Output of a DFT surrogate

| Compound | Symmetry | System | Functional | Remark | Result |
|---|---|---|---|---|---|
| monoclinic KGaCr<sub>2</sub>O<sub>8</sub> | C2/m, no. 12 | Cr vacancy | ML-r2SCAN with HSE06 band edges | further charges may be stable | (+1/0) thermodynamic transition level above the valence band edge 2.89 eV |
| orthorhombic PdSi<sub>3</sub>(001) surface | Cmc2<sub>1</sub>, no. 36 | - | ML-r²SCAN | - | γ<sub>surf</sub> 1.05 J m-2 |
| Fe3Al2Si3 | P-1 | (-121) surface | ML-r²SCAN | - | ionization potential 4.63 eV |
| amorphous Ta<sub>0.7</sub>Mg<sub>0.3</sub>O<sub>2.05</sub>/InGaAs<sub>2</sub> gate stack | - | - | ML-r2SCAN with hybrid band edges | a learned potential made the glass; this method failed a lab check | conduction-edge offset (Ta<sub>0.7</sub>Mg<sub>0.3</sub>O<sub>2.05</sub> relative to InGaAs<sub>2</sub>) 2.39 eV |